amorphous Ti73B27 oxide by ML-r²SCAN with HSE06's shift (remark: a learned potential made the glass; this method failed a lab check) → predicted band gap energy by the Tauc method 4.08 eV
LaIrSc$_{2}$ (space group P4/mmm) by ML-DFT-r2SCAN → bulk elastic modulus 66 GPa